Surrogate-model predictions

- P63/mmc MnBi (10-10)/I-42m Cu2CdGeTe4 (110) junction: ML-predicted r2SCAN+rVV10 (remark: this method failed a lab check: work of separation) work of separation 0.95 J/m²
- Fm-3m Al (100)/I-4 Cu2ZnGeTe4 (001) junction: ML-predicted r2SCAN+rVV10 (remark: this method failed a lab check: work of separation) work of separation 1.11 J/m²
- Im-3m Mo(110) on C2/m CuAl(11-2): ML-predicted r2SCAN+rVV10 work of separation 4.08 J/m²
- P63/mmc AgAlO2 (10-10)/Cmc21 SrBi2Ta2O9 (110) junction: ML-predicted r2SCAN+rVV10 work of separation 0.93 J/m²
- Ibam Ti6Ge5 (110)/Fm-3m Pt (111) junction: ML-predicted r2SCAN+rVV10 work of separation 4.69 J/m²
- Fd-3m Co3O4 (110)/F-43m BAs (110) junction: ML-predicted r2SCAN+rVV10 work of separation 1.99 J/m²
- Pm-3m ZrRh3 (100)/F-43m GaAs (110) junction: ML-predicted r2SCAN+rVV10 (remark: this method failed a lab check: work of separation) work of separation 3.2 J/m²
- I4/mmm WSi2 (001)/Pm-3m VIr3 (111) junction: ML-predicted r2SCAN+rVV10 work of separation 4.72 J/m²
- I4/mcm Ta2Si (101)/P4/nmm Ba2OTe (001) junction: ML-predicted r2SCAN+rVV10 (remark: this method failed a lab check: work of separation) work of separation 0.97 J/m²
- P4/mmm TaRu(111) on I-42d AgGaSe2(110): ML-predicted r2SCAN+rVV10 (remark: this method failed a lab check: work of separation) work of separation 2.54 J/m²
- CoAl (110) in contact with Nb2C (01−11) (anti-CdI2 type): ML-predicted r2SCAN+rVV10 (remark: this method has passed no lab check, and failed one on pairs that react) work of separation 3.55 J/m²
- Fm-3m LaMg3 (110)/P6/mmm NbB2 (10-11) junction: ML-predicted r2SCAN+rVV10 work of separation 2.61 J/m²
- P212121 BaGeO3 (001)/Pnma LaRhO3 (110) junction: ML-predicted r2SCAN+rVV10 work of separation 1.35 J/m²
- Pm-3m PrCd (110)/Pm-3m ZrIr3 (111) junction: ML-predicted r2SCAN+rVV10 work of separation 3.37 J/m²
- Cmcm ZrSi2(010) on Immm CsO(011): ML-predicted r2SCAN+rVV10 (remark: this method failed a lab check: work of separation) work of separation 0.51 J/m²
- F-43m ScPdSb (100)/Pm-3m SrTiO3 (100) junction: ML-predicted r2SCAN+rVV10 work of separation 1.22 J/m²